Sr7Cr(BN3)6 [P-1] was studied in ML-r2SCAN+U, where its vibrational free energy (100 K) equals 93.3 meV/atom. Within ML-DFT-r2SCAN, Ba3Al2Au2 [Immm] is found to have a vibrational free energy (100 K) of 8.2 meV/atom. Within ML-r2SCAN+U, BaSrFeIO3 [I-4m2] is found to have a vibrational free energy (100 K) of 38.1 meV/atom. SrMg2N2 [P-3m1] was studied in ML-DFT-r2SCAN, where its vibrational free energy (100 K) equals 58.4 meV/atom. Mg3BCNCl2 [Pnma] was studied in ML-DFT-r2SCAN, where its vibrational free energy (100 K) equals 69.7 meV/atom. Within ML-DFT-r2SCAN, Sr3Ca21MgZn7O32 [P-1] is found to have a vibrational free energy (100 K) of 52.4 meV/atom. Within ML-DFT-r2SCAN, Ta2Ru3Ge2 [R3m] is found to have a vibrational free energy (100 K) of 30.3 meV/atom. Within ML-r2SCAN+rVV10, Sr2GaPO [P21/m] is found to have a vibrational free energy (100 K) of 31.8 meV/atom. Within ML-DFT-r2SCAN, Ra2PdScO6 [P21/c] is found to have a vibrational free energy (100 K) of 49.4 meV/atom. Within ML-DFT-r2SCAN, AgGe4(PS4)6 [P-1] is found to have a vibrational free energy (100 K) of 43.9 meV/atom. Within ML-r2SCAN+U, Mn2HfTiO6 [R3] is found to have a vibrational free energy (100 K) of 60.4 meV/atom. CaRuO4 [I41/a] was studied in ML-DFT-r2SCAN, where its vibrational free energy (100 K) equals 61.8 meV/atom. SbInSe3 [R-3] was studied in ML-r2SCAN+rVV10, where its vibrational free energy (100 K) equals 13.4 meV/atom. Within ML-DFT-r2SCAN, MgTi4O9 [C2/m] is found to have a vibrational free energy (100 K) of 73.4 meV/atom. BaSrAgBi [F-43m] was studied in ML-r2SCAN+rVV10, where its vibrational free energy (100 K) equals -1.1 meV/atom. Si3Te4 [R-3m] was studied in ML-r2SCAN+rVV10, where its vibrational free energy (100 K) equals 21.3 meV/atom. RaThSb2 [R-3m] was studied in ML-r2SCAN+rVV10, where its vibrational free energy (100 K) equals 6.5 meV/atom. ScSbO4 [I41/a] was studied in ML-DFT-r2SCAN, where its vibrational free energy (100 K) equals 70.8 meV/atom. Sr3Al3NbPt2O14 [P321] was studied in ML-DFT-r2SCAN, where its vibrational free energy (100 K) equals 70.7 meV/atom. Nd12Y4Sn3GeS28 [P-1] was studied in ML-DFT-r2SCAN, where its vibrational free energy (100 K) equals 27.9 meV/atom. CsNp(SeO3)Cl2 [P21/c] was studied in ML-r2SCAN+rVV10, where its vibrational free energy (100 K) equals 37.0 meV/atom. Within ML-DFT-r2SCAN, Nb3Ba [Pm-3n] is found to have a vibrational free energy (100 K) of 16.0 meV/atom. Within ML-r2SCAN+rVV10, BeAsSe3 [C2/m] is found to have a vibrational free energy (100 K) of 33.7 meV/atom. FrSbSe2 [C2/c] was studied in ML-r2SCAN+rVV10, where its vibrational free energy (100 K) equals 5.5 meV/atom. Within ML-DFT-r2SCAN, Y3Ag2Pd3Au10 [Amm2] is found to have a vibrational free energy (100 K) of 9.4 meV/atom. BaGaAlSe4 [P4/nbm] was studied in ML-r2SCAN+rVV10, where its vibrational free energy (100 K) equals 23.9 meV/atom. Hg3Nb2(SO4)F10 [Fdd2] was studied in ML-r2SCAN+rVV10, where its vibrational free energy (100 K) equals 53.3 meV/atom. Within ML-DFT-r2SCAN, HoMnFeGaC [C2/m] is found to have a vibrational free energy (100 K) of 43.7 meV/atom. Sr2ZnSbAs [P21/m] was studied in ML-r2SCAN+rVV10, where its vibrational free energy (100 K) equals 14.0 meV/atom. Within ML-r2SCAN+rVV10, GaSrAsS [P3m1] is found to have a vibrational free energy (100 K) of 25.6 meV/atom. Within ML-DFT-r2SCAN, Ba3Ho2Cu2PdO10 [Pna21] is found to have a vibrational free energy (100 K) of 49.7 meV/atom. SrLaCoMnO6 [Cm] was studied in ML-r2SCAN+U, where its vibrational free energy (100 K) equals 57.2 meV/atom.